ML estimates (not first-principles results).

magnesium ruthenium oxide (Mg2RuO4) (Pbca, #61) was studied in ML-HSE06, where its clamped-ion dielectric permittivity ε(∞) equals 4.7.

Within ML-PBEsol+U, manganese ruthenium oxide (MnRu2O4) (Fd-3m, #227) is found to have a total (electronic + ionic) dielectric constant of 13.

Within ML-r²SCAN+rVV10, a-As32Ge8Ag60 (remark: a learned potential made the glass) is found to have a Young's modulus of 48 GPa.

a C2/m TaAs2(20-1)/R3m InSe(0001) stack was studied in ML-r²SCAN+rVV10 with HSE06 band edges (remark: this method failed a lab check), where its n-type SBH equals 0.3 eV.

A Sb_S center in zinc indium gallium sulfide (Zn5In4Ga4S17) (I-4, #82) was studied in an ML model of the study of a defect (r²SCAN+rVV10, against HSE06's band edges) (remark: further charges may be stable), where its E_form (mid-gap Fermi level, growth conditions favoring the defect) equals 1.5 eV.

Within ML-r²SCAN, a single gallium impurity atom in manganese metal (Mn) (Fm-3m, #225) is found to have a dissolution energy from the elemental solute of -0.6 eV.

Within ML-r²SCAN, YRh2 on Ge(110) is found to have a γ_int of 0.0 J/m^2.

Within ML-r²SCAN+rVV10, SrHgC4 (P6/mmm) is found to have an estimated E_gap of 0.0 eV.

Within ML-r²SCAN, amorphous Pd27Zr25Si29Mg19 (remark: a learned potential made the glass) is found to have a gravimetric density of 5.9 g/cm3.

a C1 Ni1 Ti1(101) slab (Imma, #74) was studied in ML-RPBE, where its *CO adsorption energy ΔE from RPBE equals -1.8 eV.

Within ML-r²SCAN, lanthanum rhodium germanide (La4Rh3Ge) (Pmm2, #25) is found to have a shear modulus of 16 GPa.

intermetallic CsNi3Rh6 (R-3m, #166) was studied in ML-r²SCAN, where its bulk modulus K equals 74 GPa.

Within ML-r²SCAN+rVV10 with HSE06 band edges, Sn(100) on a rock salt-type NaCl(001) substrate is found to have an n-type SBH of 3.1 eV.

IrPd3As8 (R-3) was studied in ML-r²SCAN, where its shear modulus equals 69 GPa.

Within ML-r²SCAN+rVV10, the (001) surface of ThMo2Al2C (P4/mbm) is found to have a WF of 3.1 eV.

a-Al35Se50Te15 was studied in ML-r²SCAN+rVV10 (remark: a learned potential made the glass), where its gravimetric density equals 4.2 g/cm3.

Within ML-HSE06, a C10H22N2O(10-1) slab (C2/c, #15) (from the bulk band edges) is found to have an ionization potential (IP) of 6.0 eV.

a B2 C1 Cr4 Tl1(0001) slab (P63/mmc, #194) was studied in ML-r²SCAN, where its WF equals 4.3 eV.

A neutral V_Ga center in intermetallic SrPt2Ga (Pnma, #62) (Ga-rich) was studied in ML-r²SCAN, where its E_f equals 2.1 eV.

Within ML-r²SCAN, lanthanum arsenide (La5As2) (C2/c, #15) is found to have an enthalpy of formation of -1.0 eV per atom.

A neutral V_O center in manganese potassium oxide (MnKO4) (Ia-3d, #230) (O-rich) was studied in ML-r²SCAN, where its E_f equals 1.0 eV.

intermetallic LaSc2Mg9 (R-3m, #166) was studied in ML-r²SCAN, where its plasma frequency ω_p equals 3.3 eV.

Within ML-r²SCAN, amorphous Ni35Ta33Al32 oxide (remark: a learned potential made the glass) is found to have a static dielectric constant of 13.

Within ML-r²SCAN, zirconium niobium carbide (Zr6Nb2C7) (C2221, #20) is found to have a resistivity ρ at 300 K of 32 μΩ-cm.

A neutral V_Ga center in intermetallic Ca16Ga6Ni2Pb (P1, #1) (Ga-rich) was studied in ML-r²SCAN, where its E_f equals 1.3 eV.

Hg1 Nd1 Ni1 O6 Ta1 (P21, #4) was studied in ML-r²SCAN+U (remark: without LO-TO splitting), where its highest optical phonon frequency at Γ equals 774 cm⁻¹.

Within ML-PBEsol, an intermetallic TiFe3Co18Pt3(10-11) slab (R3m, #160) is found to have a WF of 4.7 eV.

Within ML-r²SCAN, Ti3Zn2Fe8MoAu2 (Pc) is found to have a bulk modulus K of 145 GPa.

Within ML-r²SCAN+rVV10 with HSE06 band edges, monolayer PdSe2 on Co(10-10) (remark: this method failed a lab check) is found to have an n-type SBH of 1.1 eV.

RbTlGeOS2 (C2/m) was studied in ML-r²SCAN+rVV10, where its conduction-band effective mass equals 0.8 m0.

Within ML-r²SCAN, TiPd5In4 (P4/mmm) is found to have a plasma frequency ω_p of 5.0 eV.

Within ML-r²SCAN, CaHfTeO6 (P-31c) is found to have a conduction-band effective mass of 0.7 m0.